crystal, space group, functional, Abbe number
Tb2O(SeO3)2, #138, ML-r2SCAN shifted to the HSE06 gap, 39.4